Learned estimates of DFT results for real and hypothetical materials.

According to ML-DFT (r2SCAN), CuSe (space group C2/c) has a mean imaginary part of the interband dielectric function from 800 to 2500 nm of 13.
At the ML-DFT (r2SCAN) level, Y₂Sc₉Zn₁₈In₂Ru (space group Pbam) shows a mean imaginary part of the interband dielectric function from 800 to 2500 nm of 44.
At the ML-r²SCAN+U level, Ag2CoF5 (space group Pbam) shows a mean imaginary part of the interband dielectric function from 800 to 2500 nm of 1.
According to ML-DFT (r2SCAN), Th₃Pd₂₀Zn₆ (space group Fm3̄m) has a mean imaginary part of the interband dielectric function from 800 to 2500 nm of 38.
At the ML-DFT (r2SCAN) level, Ag₃RuS₈ (space group Pm) shows a mean imaginary part of the interband dielectric function from 800 to 2500 nm of 9.
According to ML-DFT (r2SCAN), Nb₁₂CuNiSb₂ (space group P2₁) has a mean imaginary part of the interband dielectric function from 800 to 2500 nm of 64.
According to ML-DFT (r2SCAN), Hf₃Os₂Tl (space group P4/mmm) has a mean imaginary part of the interband dielectric function from 800 to 2500 nm of 26.
According to ML-DFT (r2SCAN), Yb₆O₅N (space group C2/m) has a mean imaginary part of the interband dielectric function from 800 to 2500 nm of 17.
At the ML-DFT (r2SCAN) level, Pd₂ZnSi (space group Cmcm) shows a mean imaginary part of the interband dielectric function from 800 to 2500 nm of 29.
At the ML-DFT (r2SCAN) level, Sc₂MnCoNi₂Rh (space group P4mm) shows a mean imaginary part of the interband dielectric function from 800 to 2500 nm of 36.
At the ML-DFT (r2SCAN) level, ZrMoGe (space group Pnma) shows a mean imaginary part of the interband dielectric function from 800 to 2500 nm of 36.
At the ML-DFT (r2SCAN) level, MgZrFeSi₂Pt₅ (space group C2/m) shows a mean imaginary part of the interband dielectric function from 800 to 2500 nm of 35.
According to ML-DFT (r2SCAN), La3Al7Pd2 (space group R-3m) has a mean imaginary part of the interband dielectric function from 800 to 2500 nm of 36.
At the ML-DFT (r2SCAN) level, CoAs₆RuPt₂W₅ (space group Immm) shows a mean imaginary part of the interband dielectric function from 800 to 2500 nm of 35.
At the ML-DFT (r2SCAN) level, Sr₂Ag₃PtSb₄ (space group P4̄m2) shows a mean imaginary part of the interband dielectric function from 800 to 2500 nm of 27.
At the ML-DFT (r2SCAN) level, Mg₅NiAl₄ (space group Pmc2₁) shows a mean imaginary part of the interband dielectric function from 800 to 2500 nm of 71.
According to ML-DFT (r2SCAN), Ho₂LaGe₂ (space group P4/mbm) has a mean imaginary part of the interband dielectric function from 800 to 2500 nm of 23.
At the ML-DFT (r2SCAN) level, Ca₅PdRu₂ (space group Pbam) shows a mean imaginary part of the interband dielectric function from 800 to 2500 nm of 29.
According to ML-DFT (r2SCAN), Ni₃Pd₆Sb (space group C2/m) has a mean imaginary part of the interband dielectric function from 800 to 2500 nm of 54.
At the ML-DFT (r2SCAN) level, Ca₃Pd₆Si₅ (space group Immm) shows a mean imaginary part of the interband dielectric function from 800 to 2500 nm of 38.
At the ML-DFT (r2SCAN) level, Rh₆ZnSb (space group Fm3̄m) shows a mean imaginary part of the interband dielectric function from 800 to 2500 nm of 60.
According to ML-DFT (r2SCAN), CaAu₄O₃ (space group P4/mmm) has a mean imaginary part of the interband dielectric function from 800 to 2500 nm of 8.
At the ML-DFT (r2SCAN) level, Ir₅Sn₇ (space group I4mm) shows a mean imaginary part of the interband dielectric function from 800 to 2500 nm of 25.
According to ML-DFT (r2SCAN), Y₂Pt₃Cu (space group P6₃/mmc) has a mean imaginary part of the interband dielectric function from 800 to 2500 nm of 40.